Estimated by a model fitted to DFT

[ML-predicted r²SCAN+rVV10] film of NbSb2(20-1) on GeSb2Te4(0001) (remark: this method failed a lab check: work of separation): work of separation W_sep = 0.4 J/m^2
[ML-predicted r²SCAN+rVV10] film of Y3Ge5(011) on Co2FeAl(100): work of separation W_sep = 3.8 J/m^2
[ML-predicted r²SCAN+rVV10] film of hexagonal Co(0001) on HfRu(100): work of separation W_sep = 4.6 J/m^2
[ML-predicted r²SCAN+rVV10] Ca(001) bonded to cubic perovskite-structured SrMoO3(110) (remark: this method has passed no lab check, and failed one on pairs that react): work of separation W_sep = 1.7 J/m^2
[ML-predicted r²SCAN+rVV10] film of MgPSe3(0001) on KNO3(11-20): work of separation W_sep = 0.2 J/m^2
[ML-predicted r²SCAN+rVV10] film of HfN(100) on InAs(100) (remark: this method failed a lab check: work of separation): work of separation W_sep = 1.7 J/m^2
[ML-predicted r²SCAN+rVV10] P63/mmc Ta2GaC(0001) on I4/mmm Hf3Te2(001): work of separation W_sep = 1.7 J/m^2
[ML-predicted r²SCAN+rVV10] film of YbIn(110) on Cu2HgSiTe4(110) (remark: this method failed a lab check: work of separation): work of separation W_sep = 1.8 J/m^2